Estimated by a model fitted to DFT

* hexagonal MoC(10-10) on top of tetragonal LaOF(101): estimated r²SCAN+rVV10 (remark: this method failed a lab check: work of separation) work of separation 1.12 J/m²
* orthorhombic BaMgF4(010) on top of cubic KZnF3(110): estimated r²SCAN+rVV10 work of separation 0.69 J/m²
* orthorhombic Ti6Ge5(010) on top of fcc Co(100): estimated r²SCAN+rVV10 work of separation 3.88 J/m²
* Fd-3m YPt2(100) on Pm-3n Nb3Au(110): estimated r²SCAN+rVV10 work of separation 3.85 J/m²
* perovskite LaRhO3(100) on top of trigonal Si3N4(10-10): estimated r²SCAN+rVV10 work of separation 3.5 J/m²
* P63/mmc Hf(10-11) on P63/mmc CuScO2(10-10): estimated r²SCAN+rVV10 (remark: this method failed a lab check: work of separation) work of separation 3.31 J/m²
* orthorhombic AlGaN2(010) [wurtzite (10-10)] on top of cubic LiCl(100): estimated r²SCAN+rVV10 work of separation 0.78 J/m²
* anti-Ruddlesden–Popper Ca4Bi2O(001) on top of SiO2(001) (P4_12_12): estimated r²SCAN+rVV10 work of separation 2.01 J/m²
* γ′-Cu3Al(100) on top of bcc Ta(110): estimated r²SCAN+rVV10 work of separation 4.18 J/m²
* P-6m2 NbN(10-10) on F-43m ZnS(110): estimated r²SCAN+rVV10 (remark: this method failed a lab check: work of separation) work of separation 0.35 J/m²
* Fm-3m Pb(111) on I4/mcm CoSn2(101): estimated r²SCAN+rVV10 work of separation 1.11 J/m²
* tetragonal TiH2(112) on top of tetragonal WSi2(101): estimated r²SCAN+rVV10 work of separation 2.5 J/m²